Output of a DFT surrogate for known or invented materials:

crystal, symmetry, method, unscreened plasma energy of free electrons [eV]
AgPt₃, No. 47, ML-DFT (r2SCAN), 6.51